# Output of a DFT surrogate for real and hypothetical materials

[ML-DFT (r2SCAN)] ScNiB2 (scandium nickel boride) [Cmcm, orthorhombic], (1 3 0) surface: surface energy = 2.2 J/m2
[ML-DFT (r2SCAN)] Ti2MoIr [P4/mmm], (211) surface: work function = 3.9 eV
[ML-r2SCAN+U] perovskite VRbF3 (remark: without LO-TO splitting): highest zone-center phonon frequency = 418 cm-1
[ML-DFT (r2SCAN)] SrPd4Zn8 [I4/mmm]: bulk modulus = 104 GPa
[ML-DFT (r2SCAN)] amorphous H50C45B5 at 2.179 g/cm³ (remark: a learned potential made the glass): static dielectric constant = 6.4
[ML-hybrid DFT (HSE06)] Ag2HgSiOS3 [Pmn21]: predicted band gap = 1.4 eV
[ML-r2SCAN and r2SCAN+rVV10] GaZnSrSi5As2 [P-3m1, trigonal]: electronic permittivity = 11
[an ML model of a dielectric-dependent hybrid + SOC] La0.5Bi0.5InO3/PbHfO3 on SrZrO3(001) (remark: this method failed a lab check): hole barrier from the first layer into the second = -0.2 eV
[ML-r2SCAN+D4] CuGa2O3(OH) [P21/c]: bulk modulus = 145 GPa
[ML-r2SCAN+rVV10] Cmcm La3TaO7(110) on P63/mmc InSe(0001) (remark: this method failed a lab check): work of separation = 0.3 J/m²
[ML-r2SCAN with HSE06 band edges] Ti2Pd on GaAs(001) (remark: this method failed a lab check): electron barrier = 0.5 eV
[ML-DFT (r2SCAN)] CaLa4Zn5 intermetallic [P4/mmm, tetragonal], (0 0 1) surface: work function = 3.1 eV
[ML-DFT (r2SCAN)] magnesium silicon nitride [Pna21, orthorhombic], (1 1 0) surface: ionization energy = 4.5 eV
[ML-RPBE] YGe [Pnma], (110) surface: adsorption energy of H by RPBE = -0.3 eV
[ML-r2SCAN+rVV10] YCrNbO7 [P-1]: hole mass = 9 m_e
[ML-DFT (r2SCAN)] Mn4Al5Co4B4 (manganese aluminum cobalt boride) [Cc, monoclinic]: predicted band gap = 0.0 eV